ML-r²SCAN gives GaAl(RhO3)2 (R-3) an ε_ionic of 5.8.
ML-r²SCAN+U and HSE06 gives KFeW2O8 (C2/c) an ε_ionic of 7.2.